Estimated by a model fitted to DFT

{"formula": "InGaZnO4", "sg": "P2/m", "case": "Mn_In-P_In pair, an ordered alloy", "xc": "estimated HSE06", "binding energy with the Fermi level at the conduction band's bottom [eV]": 0.2}
{"formula": "HfZrO4", "sg": "Pc", "case": "B-on-Zr substitution paired with the Al_Zr substitutional defect at nearest-neighbour distance, an ordered alloy", "xc": "ML-HSE06", "neutral complex dissociation energy [eV]": 1.24}
{"formula": "Si", "case": "interstitial Nb in charge state -1, diamond-cubic", "xc": "surrogate r2SCAN", "migration barrier [eV]": 2.09}
{"formula": "zinc-blende GaAs", "sg": "F-43m", "case": "Ag at a Ga site next to interstitial H", "xc": "estimated HSE06", "remark": "shallow levels aren't counted", "charge transition level (0/-1) below the conduction band minimum [eV]": 1.15}
{"formula": "α-Al2O3", "case": "C in place of one O atom paired with an extra, interstitial Na atom", "xc": "surrogate HSE06", "binding energy associated with C_O(+3) + Na_i(+1) → C_O–Na_i(+4) [eV]": -0.78}
{"formula": "4H-SiC", "case": "Ti occupying one Si site paired with one Co atom in an interstitial position at nearest-neighbour distance", "xc": "estimated HSE06", "binding energy of the 0 complex [eV]": 0.83}
{"formula": "low quartz (SiO2)", "case": "extra F atom between lattice sites paired with a single Nb atom replacing Si at nearest-neighbour distance", "xc": "surrogate HSE06", "charge-conserving binding energy for Nb_Si(+1) + F_i(-1) → Nb_Si–F_i(0) [eV]": 2.06}
{"formula": "diamond", "case": "F atom at an interstitial site beside Be in place of one C atom", "xc": "surrogate HSE06", "binding energy of the neutral pair [eV]": 3.58}